Values estimated by a neural network:

We ran ML-DFT (r2SCAN) on Y3Si5 on GaN(000-1) and found that its interface energy E_int is 0.26 J/m^2.